Estimates, from a fitted model

For each compound: ML-estimated atomic volume Ω [Å³]; ML-estimated shear modulus [GPa]
ZnCuC4S4N4: 18.82 8.4
O12H8F2MnN4S2: 10.60 12.6
SnSi3: 23.0 47.3
Zn2PbP2O8: 13.73 24.8
Cs4KTbI2Cl6: 39.5 7.1
Ba2ZnP2H4O10: 11.56 28.5
SnAsIr: 19.10 82
Nb2H10Si4Br2.4Cl5.6O3: 18.44 6.7
SiAgRu2: 13.84 85
Ag6TiEu3Ge3Se14: 25.0 15.6
CdBaGeS4: 26.2 17.6
Si2Ir: 15.04 48.5
K4Sb11Se30: 29.0 10.2
PbOF0.9Br0.1: 16.69 20.1
MgRb2Cl4 (#148): 28.9 10.3
Mn3Ho3N2Si: 15.81 76
Co0.3Pb0.7: 21.7 26.5
C2/c TlBaFe3F12: 14.56 22.5
RbSbP2Se6: 28.3 8.9
Cu3K2GeF12: 13.82 20.9
InBi2Cl7: 28.3 9.0
AlNaS3Zn: 21.5 18.4
Cs6K3Ga0.4Al0.6Sb4: 43.2 6.3
SnGaLa: 26.2 40.3